Estimated by a model fitted to DFT

Within estimated r²SCAN+rVV10, Co2FeAl(111) on a BeTe(110) substrate (remark: this method failed a lab check: work of separation) is found to have a work of separation of 1.77 J/m².

Pm-3m VIr3(111) on Pm-3m NdZn(110) was studied in estimated r²SCAN+rVV10, where its work of separation equals 3.58 J/m².

Within estimated r²SCAN+rVV10, Nd2O3(0001) on a Cs2PtC2(10-10) substrate is found to have a work of separation of 0.24 J/m².

Within estimated r²SCAN+rVV10, hexagonal YSi2(10-10) on an Os(0001) substrate is found to have a work of separation of 3.9 J/m².

the interface between Ta(110) and N-terminated tungsten carbide-structured TaN(0001) was studied in estimated r²SCAN+rVV10 (remark: this method has passed no lab check, and failed one on pairs that react), where its work of separation equals 6.57 J/m².

TaRu(110) on a CdBr2(0001) substrate was studied in estimated r²SCAN+rVV10 (remark: this method failed a lab check: work of separation), where its work of separation equals 0.55 J/m².

Pm-3m ScAl3(100) on C2/c SrAl4O7(110) was studied in estimated r²SCAN+rVV10 (remark: this method failed a lab check: work of separation), where its work of separation equals 1.63 J/m².

Within estimated r²SCAN+rVV10, the interface between Pt(111) and Ta2O5(110) (remark: this method failed a lab check: a work of adhesion's change between two substrates) is found to have a work of separation of 1.17 J/m².

the interface between Sr(111) and MoO2(010) was studied in estimated r²SCAN+rVV10 (remark: this method has passed no lab check, and failed one on pairs that react), where its work of separation equals 2.48 J/m².

GdNbO4(110) on a Ba3Nb2O8(0001) substrate was studied in estimated r²SCAN+rVV10, where its work of separation equals 1 J/m².

ScPd3(111) on a PdF4(100) substrate was studied in estimated r²SCAN+rVV10 (remark: this method failed a lab check: work of separation), where its work of separation equals 4.17 J/m².

Within estimated r²SCAN+rVV10, Ba2ZnAs2(010) on a GaAs(110) substrate is found to have a work of separation of 0.59 J/m².

AgMg(110) on BeAl2O4(101) (olivine structure) was studied in estimated r²SCAN+rVV10 (remark: this method failed a lab check: a work of adhesion's change between two substrates), where its work of separation equals 1.39 J/m².

Within estimated r²SCAN+rVV10, hexagonal NbN(10-12) on a PbZrO3(001) substrate (remark: this method failed a lab check: work of separation) is found to have a work of separation of 2.95 J/m².

CuSe2(010) on a TiAl(110) substrate was studied in estimated r²SCAN+rVV10, where its work of separation equals 2.66 J/m².

Within estimated r²SCAN+rVV10, Bi2O2Te(103) on a NaBr(110) substrate is found to have a work of separation of 0.38 J/m².